In place of calculations or measurements, all entries below give a machine-learned model's estimate of what the named method would yield. Some random noise has been added.

Entry for Tl(0001) deposited over 3.3 atoms of S per square nanometre on antifluorite-type Na2O(111) (remark: not checked against measurements): ML-estimated r2SCAN impurity-modified work of separation = about 0.28 J/m2.
For the relaxed work of separation (impurity left on the energetically preferred surface) of Sn(100) on 4H-type SiC(11-20) with 7.5 atoms of O per square nanometre where the two meet (remark: not checked against measurements), ML-estimated r2SCAN yields about 2.6 J/m2.
Question: For amorphous TiZrO4 on Ge(001) with substitutional Bi on the Ge site at the interface (remark: an idealized interface; a learned potential made the glass), what is the interfacial segregation energy in ML-estimated r2SCAN? Answer: about -0.4 eV.
Result for Au(111) deposited over 10.3 Cl atoms per square nanometre on RuO2(100) (rutile structure) (remark: this method has passed no lab check, and failed one on pairs that react), ML-estimated r2SCAN+rVV10 level, relaxed work of separation (cost per unit area of detaching the film, with the impurity on the more favourable face): 1.3 J/m2.
ML-estimated r2SCAN predicts the interfacial segregation energy (energy at the preferred interface site, taking the semiconductor interior as zero) for the NbCrN/Si(001) interface with interstitial Zn (remark: an idealized interface) to be about -2.3 eV.
When a defect pair in zinc-blende InP with Pd substituting for In next to a vacancy on the P sublattice is treated with ML-estimated HSE06, the binding energy (separated minus paired, all defects neutral) is 0.67 eV.
With exchange and correlation described by ML-estimated r2SCAN, the relaxed separation energy per unit area for the Au(111)/BeO(11-20) (wurtzite structure) interface with F at 0.27 monolayer coverage (remark: not checked against measurements) is about 0.70 J/m².
The ML-estimated HSE06 functional places the defect-pair binding energy for a single Ge atom replacing Si with the V_O defect as its nearest neighbour in orthorhombic Si2N2O (remark: all defects neutral) at about 1.38 eV.
ML-estimated r2SCAN puts the bulk-to-interface transfer energy (dopant energy at the best interface site minus that in the semiconductor) for one Sc atom in an interstitial position located at the Si(110)/ScNi2Ga boundary (remark: an idealized interface) at -2.5 eV.
The predicted relaxed adhesion energy (work per area to split the interface, minimized over which surface keeps the impurity) for a film of W(110) on δ-MoN-type MoN(10-11) with C at an areal density of 12.8 nm^-2 at the interface (remark: not checked against measurements), using ML-estimated r2SCAN, is about 2.3 J/m².
What does ML-estimated HSE06 give for the defect-defect binding energy of the Mn interstitial next to Na at a site normally held by Zn in zinc-blende ZnS (remark: all defects neutral)? about 3.74 eV.
If ML-estimated r2SCAN is used for an interface between Cd (hcp) and Si(111) containing the P-on-Si substitution (remark: an idealized interface), the resulting best-site segregation energy is about -1.0 eV.
This section concerns the B-on-Si substitution located at the SiGe(001)/amorphous Y2O3 boundary (remark: an idealized interface; a learned potential made the glass), whose segregation energy (negative when the best interface site is more stable than a site inside the semiconductor) in ML-estimated r2SCAN is about -0.55 eV.
ML-estimated r2SCAN segregation energy (final minus initial energy as the dopant leaves the semiconductor interior for the best interface site) for Al at an interstitial site at the plane of contact between HfGe and Si(111) (remark: an idealized interface): about -2.74 eV.
